Mg$_{3}$NiTe in P4/nmm, No. 129, (001) face by ML-r²SCAN -> work function 4.22 eV
Ni$_{12}$BeB$_{3}$ in Pm, No. 6, (001) face by ML-r²SCAN -> work function 4.91 eV
orthorhombic CaNbO$_{3}$, (011) face by ML-r²SCAN -> work function 2.68 eV
RuReSi in P-62m, No. 189, (10-10) face by ML-r²SCAN -> work function 4.74 eV